ML estimates for possibly hypothetical materials

With ML-r2SCAN+rVV10, we obtain for Y$_{27}$Hf$_{8}$Sn$_{4}$Se$_{30}$ [P$\bar{3}$m1] a Drude plasma frequency of 2.30 eV.
With ML-r2SCAN+rVV10, we obtain for Os(0001) on La-ended La2SiO5(010) (X1 oxyorthosilicate structure) (remark: this method failed a lab check) an interfacial work of separation of 1.14 J m-2.